Machine-learning estimates, not calculations

tetragonal Zr$_{3}$GeO$_{8}$(001)/Nowotny–Juza LiZnN(110) stack; ML-predicted r2SCAN+rVV10; ideal work of separation: 1.19 J/m^2
Fm-3m TaC(100) on I4/mmm Ba3In2O6(001); ML-predicted r2SCAN+rVV10 (remark: this method failed a lab check: work of separation); ideal work of separation: 1.12 J/m^2